crystal; functional; remark; static relative permittivity
amorphous W41H32Mo27 (mass density 1.638 g cm⁻³); ML-DFT-r2SCAN; a learned potential made the glass; 15
amorphous 45.8PbO–35.4ZnO–14.6SnO2–4.2Ga2O3 (mol%); ML-DFT-r2SCAN; a learned potential made the glass; 17
amorphous TiO0.58N0.947; ML-DFT-r2SCAN; a learned potential made the glass; 36
amorphous Si64B27Cu9 oxide; ML-DFT-r2SCAN; a learned potential made the glass; 4.0
amorphous N78Al22 oxide; ML-DFT-r2SCAN; a learned potential made the glass; 6.3
amorphous Si95Zr5 oxynitride with 20% N; ML-DFT-r2SCAN; a learned potential made the glass; 5.1
amorphous Si0.52Zr0.44Al0.04O1.835N0.097; ML-DFT-r2SCAN; a learned potential made the glass; 10
amorphous Si0.88Ti0.12O0.898N0.735; ML-DFT-r2SCAN; a learned potential made the glass; 7.4
amorphous Hf54Si29Mo17 oxide; ML-DFT-r2SCAN; a learned potential made the glass; 12
amorphous Te62Si38 oxide; ML-DFT-r2SCAN; a learned potential made the glass; 13
amorphous 98HfO2–2Y2O3 (mol%); ML-DFT-r2SCAN; a learned potential made the glass; 19
amorphous Ti40Hf40Zr20 oxide; ML-DFT-r2SCAN; a learned potential made the glass; 24